Formula & Space group & Theory & Remark & Estimated onset–gap separation (E_onset − E_gap) [eV] \\
\hline
C₁₇H₁₄Cl₂O₃ & P1̄ & ML-r2SCAN+rVV10 shifted to the HSE06 gap & - & 0.05 \\
Ni2 O8 Si3 & C2/c & ML-r2SCAN+U shifted to the HSE06 gap & - & 0.10 \\
bismuth indium tantalum oxide BiInTa₂O₈ & P3̄m1 & ML-r2SCAN shifted to the HSE06 gap with spin–orbit coupling & - & 0.20 \\
C₁₄H₁₀S₂ & P1̄ & ML-r2SCAN+rVV10 shifted to the HSE06 gap & - & 0.08 \\
Be2 Ge1 La6 O17 Tc2 & I4̄3m & ML-r2SCAN shifted to the HSE06 gap & - & 0.17 \\
Ag9 O8 Rb3 Se4 Zr3 & P2/m & ML-r2SCAN+rVV10 shifted to the HSE06 gap & - & 0.33 \\
magnesium vanadium oxide Mg₁₁V₆O₂₆ & P1̄ & ML-r2SCAN shifted to the HSE06 gap & - & 0.05 \\
lithium barium telluride Li₂BaTe₂ & I4/mmm & ML-r2SCAN shifted to the HSE06 gap & - & 0.65 \\
Al1 Ga1 H1 O9 P2 Rb1 & P2₁/c & ML-r2SCAN shifted to the HSE06 gap & - & 0.96 \\
Ba3CaPo4 & Cmmm & ML-r2SCAN+rVV10 shifted to the HSE06 gap & - & 0.34 \\
C₇H₁₃ClOPdS & P1̄ & ML-r2SCAN+rVV10 shifted to the HSE06 gap & - & 0.09 \\
sodium magnesium oxide Na₂Mg₂O₃ & P4₃2₁2 & ML-r2SCAN shifted to the HSE06 gap & - & 0.07 \\
Cs2LiGaF6 & P-3m1 & ML-r2SCAN shifted to the HSE06 gap with spin–orbit coupling & - & 0.22 \\
C12H12O2 & P-1 & ML-r2SCAN+rVV10 shifted to the HSE06 gap & - & 0.09 \\
C₄H₄SnCl₂N₆ & C2/c & ML-r2SCAN+rVV10 shifted to the HSE06 gap & - & 0.11 \\
thallium lanthanum manganese selenide TlLaMnSe₃ & Cmcm & ML-r2SCAN+rVV10 shifted to the HSE06 gap & - & 0.18 \\
P4 Te13 V2 & P1̄ & ML-r2SCAN+rVV10 shifted to the HSE06 gap & - & 0.09 \\
sodium actinium niobium oxide NaAc₂NbO₆ & P2₁/c & ML-r2SCAN+U shifted to the HSE06 gap & - & 0.16 \\
strontium calcium manganese selenide SrCaMnSe₃ & Cmcm & ML-r2SCAN+rVV10 shifted to the HSE06 gap & - & 0.44 \\
Ba3 Bi3 O12 Tm1 Zr1 & R3 & ML-r2SCAN shifted to the HSE06 gap & 4f levels left out & 0.34 \\
thallium manganese indium selenide Tl₂MnIn₂Se₇ & P1̄ & ML-r2SCAN+rVV10 shifted to the HSE06 gap & - & 0.16 \\
C18H14Br4N2O6 & P-1 & ML-r2SCAN+rVV10 shifted to the HSE06 gap & - & 0.06 \\
C₉H₁₁Cl₂NO₂ & P1̄ & ML-r2SCAN+rVV10 shifted to the HSE06 gap & - & 0.06 \\
Ag2 Br12 Co3 F3 Rb4 & Pc & ML-r2SCAN+U shifted to the HSE06 gap & - & 0.07 \\
Na3 Np2 S3 Se3 Si1 & C2/m & ML-r2SCAN shifted to the HSE06 gap & - & 0.10 \\
Ba2 Br1 Cr1 O3 & P1 & ML-r2SCAN+U+rVV10 shifted to the HSE06 gap & - & 0.15 \\
AgMnF3 & Pm-3m & ML-r2SCAN+U shifted to the HSE06 gap & - & 1.07 \\
KYBeF6 & P3 & ML-r2SCAN shifted to the HSE06 gap & - & 0.12 \\
barium cadmium gold oxide Ba₄CdAu₂O₈ & I4/mmm & ML-r2SCAN shifted to the HSE06 gap & - & 0.97 \\
Gd1 Ho7 O4 Te8 & Ibam & ML-r2SCAN shifted to the HSE06 gap & 4f levels left out & 0.68 \\
CsTlWCl6 & C2/c & ML-r2SCAN+U+rVV10 shifted to the HSE06 gap & - & 0.18 \\
Mo1 O12 Se2 W1 & R3 & ML-r2SCAN shifted to the HSE06 gap with spin–orbit coupling & - & 0.19 \\